Rough figures, taken from calculations and perturbed at random

| compound | space group | case | functional | ε(+1/0) referenced to the valence band edge [eV] |
|---|---|---|---|---|
| wurtzite AlN | - | nearest-neighbour pair of S at a site normally held by N and the Be-on-Al substitution | approximate HSE06 | 0.49 |
| monoclinic HfO2 | P21/c | nearest-neighbor pair of a Ti atom occupying a Hf site and Sn at a Hf site | approximate HSE06 | 0.56 |